About these data: all values are estimated by a machine-learned model of the named method and are neither calculated nor measured. Some random noise has been added.

Here the binding energy of the complex (neutral pair from neutral constituents, > 0 is attractive) for the Au–Ga complex (Au$_{i}$–Ga$_{Ge}$) in zinc-blende GeSi (an ordered alloy) is given by ML-DFT-HSE06 as about 1.0 eV.
The interface segregation energy (referenced to the dopant inside the semiconductor, negative if the best interface site attracts it) for the Zr$_{0.6}$Tm$_{0.4}$O$_{1.54}$N$_{0.17}$/Si(100) interface with a substitutional Te atom (remark: an idealized interface; a learned potential made the glass), according to ML-DFT-r2SCAN, is about -1.7 eV.
For the Cu(111)/TaSi$_2$(0001) junction incorporating 2.5e14 atoms/cm² of N (remark: not checked against measurements), we find the ML-DFT-r2SCAN interfacial work of separation to be 2.21 J/m^2.
For molybdenum in an interstitial position neighboring a substitutional barium dopant (Moᵢ–Ba_Si) in diamond cubic Si (Fd-3m, No. 227), the pair binding energy for neutral defects (energy released on pairing) at the ML-DFT-HSE06 level of theory is 2.9 eV.
Entry for the Nb_Sr–O_i center in tetragonal TiSrO3: ML-DFT-HSE06 binding energy of the complex (energy released on pairing) for neutral pair from neutral constituents = 5.3 eV.
